Estimates for ideal, clean interfaces

ML-predicted r2SCAN+rVV10 predicts that the Nb3Au (110) [Pm-3n]/LaZn (110) [Pm-3m] interface has a work of separation of 3.03 J/m².